Formula & Space group & Method & Predicted band gap [eV] \\
\hline
NaCuPtO$_4$ & C2/m & ML-DFT-HSE06 & 1.4 \\